Surrogate-model predictions

We ran surrogate r²SCAN+rVV10 on P63/mcm Nb5N6(10-10) on Fm-3m Cu(100) and found that its work of separation is 3.39 J/m². When Zr₃AlN(021) covered by Pb(100) is calculated with surrogate r²SCAN+rVV10, the work of separation is 2.17 J/m². We ran surrogate r²SCAN+rVV10 on P-3m1 Zr5Te6(10-11) on F-43m ZnSe(110) (remark: this method failed a lab check: work of separation) and found that its work of separation is 0.47 J/m². When the OsO₂(110)/Tl(0001) interface is calculated with surrogate r²SCAN+rVV10 (remark: this method has passed no lab check, and failed one on pairs that react), the work of separation is 1.37 J/m². When Os(101̄0) covered by Zr₃AlN(001) is calculated with surrogate r²SCAN+rVV10, the work of separation is 4.57 J/m². We ran surrogate r²SCAN+rVV10 on Hf₃Si₂(100) covered by YGa₂(0001) and found that its work of separation is 2.92 J/m². When K₃P(101̄0) covered by trigonal La₂O₃(0001) is calculated with surrogate r²SCAN+rVV10, the work of separation is 0.3 J/m². When P-3m1 TiTe2(0001) on P63/mcm Hf5Si3(0001) is calculated with surrogate r²SCAN+rVV10, the work of separation is 1.94 J/m². We ran surrogate r²SCAN+rVV10 on SiO₂(100) (P4₁2₁2) covered by LaCd(100) (remark: this method failed a lab check: work of separation) and found that its work of separation is 3.12 J/m². When P4/mbm Nb3Si2(100) on Pm-3m MgPd(110) is calculated with surrogate r²SCAN+rVV10, the work of separation is 2.66 J/m². We ran surrogate r²SCAN+rVV10 on IrGe₄(0001) covered by WTe₂(001) and found that its work of separation is 0.81 J/m². When R-3 CaSnO3(0001) on P63/mmc InSe(0001) is calculated with surrogate r²SCAN+rVV10, the work of separation is 0.38 J/m². We ran surrogate r²SCAN+rVV10 on Er₂O₂Se(0001) covered by Te₃SeO₈(001) and found that its work of separation is 0.59 J/m². When DyH₂(111) covered by Al(100) is calculated with surrogate r²SCAN+rVV10, the work of separation is 1.44 J/m². We ran surrogate r²SCAN+rVV10 on Cr₂AlC(0001) covered by YPd₃(111) and found that its work of separation is 4.2 J/m². We ran surrogate r²SCAN+rVV10 on BaZnOS(010) covered by Cu₃PSe₄(010) and found that its work of separation is 0.67 J/m². When PdS₂(001) covered by ZnSe(110) is calculated with surrogate r²SCAN+rVV10, the work of separation is 0.26 J/m². We ran surrogate r²SCAN+rVV10 on Fm-3m Au(110) on P-43m Cu3NbSe4(110) (remark: this method failed a lab check: work of separation) and found that its work of separation is 1.15 J/m². When Ni₂Ge(001) covered by YB₁₂(110) is calculated with surrogate r²SCAN+rVV10, the work of separation is 4.37 J/m². When the ZrSi(111)/Ir(001) interface is calculated with surrogate r²SCAN+rVV10 (remark: this method has passed no lab check, and failed one on pairs that react), the work of separation is 5.02 J/m². We ran surrogate r²SCAN+rVV10 on HoHg(110) covered by Cr₃C(010) and found that its work of separation is 3.49 J/m². We ran surrogate r²SCAN+rVV10 on R-3c Ga2O3(10-11) on Pnma Sr2Si(100) and found that its work of separation is 2.32 J/m². We ran surrogate r²SCAN+rVV10 on the MoN(0001)/Li(110) interface (remark: this method has passed no lab check, and failed one on pairs that react) and found that its work of separation is 3.32 J/m². When YB₁₂(100) covered by MoSi₂(110) is calculated with surrogate r²SCAN+rVV10, the work of separation is 3.17 J/m². We ran surrogate r²SCAN+rVV10 on P63/mmc Be(0001) on R-3 MgPSe3(0001) (remark: this method failed a lab check: work of separation) and found that its work of separation is 0.25 J/m². We ran surrogate r²SCAN+rVV10 on Cmcm NbB(010) on Pna21 ZnSiN2(010) (remark: this method failed a lab check: work of separation) and found that its work of separation is 3.11 J/m². We ran surrogate r²SCAN+rVV10 on Os(0001) on BiOCl(001) (matlockite structure) (remark: this method failed a lab check: a work of adhesion's change between two substrates) and found that its work of separation is 0.46 J/m². We ran surrogate r²SCAN+rVV10 on Fm-3m Pb(111) on Cmcm BaPdS2(110) (remark: this method failed a lab check: work of separation) and found that its work of separation is 0.54 J/m². We ran surrogate r²SCAN+rVV10 on NiMnSb(110) covered by NbP(101) and found that its work of separation is 2.79 J/m². When Fd-3m ZrMo2(110) on Pm-3n Nb3Sn(110) is calculated with surrogate r²SCAN+rVV10, the work of separation is 6.23 J/m². When Pm-3m Cu3Au(100) on Pna21 ZnGeN2(010) is calculated with surrogate r²SCAN+rVV10 (remark: this method failed a lab check: work of separation), the work of separation is 2.36 J/m². We ran surrogate r²SCAN+rVV10 on Ge₄As₂Te₇(0001) covered by Pt(111) (remark: this method failed a lab check: work of separation) and found that its work of separation is 1.69 J/m².